Machine-learning estimates, not calculations

When a Zr(In)-Ag(In) pair in bixbyite In₂O₃ (Ia-3, No. 206) is calculated with ML-predicted HSE06, the E_bind for (Ag(In)–Zr(In))•• from Ag(In)• + Zr(In)• (> 0 is attractive) is -0.14 eV. We ran ML-HSE06 on a Re(La)-Nb(La) pair in rhombohedral LaAlO₃ and found that its E_bind for Fermi energy at the valence band edge (> 0 is attractive) is -0.51 eV. We ran ML-predicted HSE06 on O on Ga's site next to P on O's site in β-Ga2O3 (C2/m) and found that its E_bind for Fermi level at the host's own trapped hole's level (> 0 is attractive) is 1.2 eV. We ran estimated HSE06 on P on Si's site next to Pd on C's site in 4H-SiC (P63mc) and found that its E_bind for (P(Si)–Pd(C))× from P(Si)• + Pd(C)′ (> 0 is attractive) is 1.39 eV. When a Sn(Al)-C(Al) pair in wurtzite AlN is calculated with ML-HSE06, the E_bind for (C(Al)–Sn(Al))′′′ from C(Al)′′ + Sn(Al)′ (> 0 is attractive) is 1.56 eV. We ran surrogate HSE06 on a P(Sb)-O(Sb) pair in zinc blende GaSb and found that its E_bind for (O(Sb)–P(Sb))• from O(Sb)• + P(Sb)× (> 0 is attractive) is 0.14 eV. We ran ML-estimated HSE06 on a Bᵢ-Mo(B) pair in BN (F-43m, No. 216) and found that its E_bind for (Mo(B)–Bᵢ)× from Mo(B)× + Bᵢ× (> 0 is attractive) is 3.4 eV. We ran surrogate HSE06 on Be on Ga's site next to Sr on Ga's site in InGaZnO4 (P2/m) (an ordered alloy) and found that its E_bind for neutral pair from neutral constituents (> 0 is attractive) is 1.12 eV.